# Estimates from a network trained on simulations for materials that may not exist (not simulated directly)

## U5GaFeSi4 (P63/mcm)
ML-r²SCAN results
mean linear CTE at 300 K: 10 ppm/°C